Surrogate-model predictions

crystal, theory, remark, result
MgAu(110) grown on Ho₂O₃(110), surrogate r2SCAN+rVV10, this method failed a lab check: work of separation, work of separation (WoS) 1.22 J m-2
Co₂Al₉(101) grown on TmIn₃(111), surrogate r2SCAN+rVV10, -, work of separation (WoS) 2.26 J m-2
P63/mmc Ti(10-10) on Fm-3m CaTe(100), surrogate r2SCAN+rVV10, this method failed a lab check: work of separation, work of separation (WoS) 1.5 J m-2
TaON(100) grown on ferroelectric orthorhombic HfO₂(100), surrogate r2SCAN+rVV10, -, work of separation (WoS) 3.11 J m-2
Im-3m Nb(100) on Fm-3m Rh(100), surrogate r2SCAN+rVV10, -, work of separation (WoS) 5.32 J m-2
Fm-3m Co2MnSi(111) on R-3m PtTe(0001), surrogate r2SCAN+rVV10, -, work of separation (WoS) 2.5 J m-2
TiSe(101̄0) grown on FeF₂(110), surrogate r2SCAN+rVV10, this method failed a lab check: work of separation, work of separation (WoS) 1.59 J m-2
Li₃Sb(111) grown on In₆S₇(001), surrogate r2SCAN+rVV10, -, work of separation (WoS) 0.7 J m-2
Im-3m W(100) on I-4 Ni3P(100), surrogate r2SCAN+rVV10, -, work of separation (WoS) 5.5 J m-2
TlInSe₂(100) grown on Sr₂PdO₃(001), surrogate r2SCAN+rVV10, -, work of separation (WoS) 0.37 J m-2
Cu₂SnTe₃(010) grown on YB₂(101̄0), surrogate r2SCAN+rVV10, -, work of separation (WoS) 1.95 J m-2
Fd-3m YRh2(110) on R-3c LaAlO3(10-14), surrogate r2SCAN+rVV10, this method failed a lab check: work of separation, work of separation (WoS) 1.88 J m-2
Ta(110) grown on YN(100), surrogate r2SCAN+rVV10, this method failed a lab check: work of separation, work of separation (WoS) 2.38 J m-2
Pm-3n Nb3Pt(110) on R-3m CaCN2(01-12), surrogate r2SCAN+rVV10, this method failed a lab check: work of separation, work of separation (WoS) 1.65 J m-2
C49-type TiSi₂(111)–Sb(0001) interface, surrogate r2SCAN+rVV10, "this method has passed no lab check, and failed one on pairs that react", interfacial cleavage energy 0.78 J m-2
Re(101̄1) grown on V₂MoO₈(010), surrogate r2SCAN+rVV10, this method failed a lab check: work of separation, work of separation (WoS) 3.48 J m-2